1. (010)-oriented monoclinic GdCuP2OsAu2O13 surface (space group C2/m, #12), from the bulk band edges: ML-r²SCAN IP 6.57 eV
2. cubic Ba2YTcO6 (space group Fm-3m, #225): ML-r²SCAN E_f -2.89 eV atom⁻¹
3. Cd0.3125Mg0.6875Se/Hg0.5625Zn0.25Mg0.1875S heterostructure on InAs0.625P0.375(110): ML-HSE06 + SOC (remark: this method failed a lab check) hole barrier from Cd0.3125Mg0.6875Se into Hg0.5625Zn0.25Mg0.1875S -0.38 eV
4. 3C-Ag(111) contact on chalcopyrite AgAlTe2(110), lattice match 2: ML-r²SCAN+rVV10 with HSE06 band edges (remark: this method failed a lab check) Schottky barrier to the conduction band 1.07 eV
5. Ge2N (space group P-3), (02-21) surface: ML-r²SCAN r²SCAN adsorption energy of H2O -0.75 eV
6. (101)-oriented orthorhombic TbDy2Pd surface (space group Pnma, #62): ML-RPBE energy of oxygen adsorption with the revised Perdew–Burke–Ernzerhof (RPBE) functional -3.55 eV
7. monoclinic Hf2MgZnGe10O26 (space group C2, #5): ML-r²SCAN mh 8.5 m0
8. Ge/In0.9375Ga0.0625P heterostructure on InP(001): ML-HSE06 + SOC (remark: this method failed a lab check) hole barrier from Ge into In0.9375Ga0.0625P 1.04 eV
9. bilayer AgTe2I: ML-r²SCAN+rVV10 (remark: this method failed a lab check) ideal work of separation 0.316 J/m²
10. α-silicon nitride-structured Si3N4(0001)–TiAl(101) interface: ML-r²SCAN+rVV10 (remark: this method failed a lab check) work of separation W_sep 2.76 J/m²
11. cubic YPd2Sn (space group Fm-3m, #225): ML-r²SCAN resistivity ρ at 300 K 90 uOhm cm
12. orthorhombic Li5VS4Br2 (space group Amm2, #38): ML-r²SCAN me* 2.9 m0
13. Sr2LuO3F (space group P4/nmm), (100) surface: ML-r²SCAN specific surface energy 0.82 J/m²
14. Bi(0001) on MoC(10−11) (tungsten carbide structure): ML-r²SCAN+rVV10 (remark: this method failed a lab check) work of separation W_sep 1.30 J/m²
15. (01-12)-oriented rhombohedral ZnTaBr6 surface (space group R-3, #148), from the bulk band edges: ML-r²SCAN IP 5.47 eV
16. monoclinic CsRb(IO3)2 (space group Pm, #6), temperature: 300: ML-r²SCAN average lattice thermal conductivity κL at 300 K without isotope scattering (Boltzmann transport equation, r2SCAN) 0.72 W/mK
17. Mg3Mn/SiO2 gate stack: ML-r²SCAN (remark: a learned potential made the glass; this method failed a lab check) WF_eff 3.33 eV
18. Y2O2(O2) (space group R32), at 300 K: ML-r²SCAN+U isotope-pure lattice thermal conductivity (LTC) 12.0 W/mK
19. cubic CsRbZnSb2 (space group Pm-3m, #221): ML-r²SCAN+rVV10 modulus of rigidity 11.8 GPa
20. amorphous Bi64Nb19Fe12Ta5 oxide: ML-r²SCAN+rVV10 (remark: a learned potential made the glass) modulus of elasticity in tension 55 GPa
21. Ge/GaAs0.375P0.625 heterostructure on InP(001): ML-HSE06 + SOC (remark: this method failed a lab check) hole barrier from Ge into GaAs0.375P0.625 0.60 eV
22. 1L-α-In2Se3 (octahedral In down) in contact with Ag(111): ML-r²SCAN+rVV10 with HSE06 band edges (remark: this method failed a lab check) Schottky barrier to the conduction band -0.55 eV
23. triclinic H2ZnI4 (space group P-1, #2): ML-r²SCAN modulus of rigidity 3.60 GPa
24. β-Al0.75Ga1.25O3/β-Al1.25In0.25Ga0.5O3 heterostructure on β-AlIn0.25Ga0.75O3(010): an ML model of a dielectric-dependent hybrid + SOC (remark: this method failed a lab check) hole barrier from β-Al0.75Ga1.25O3 into β-Al1.25In0.25Ga0.5O3 0.17 eV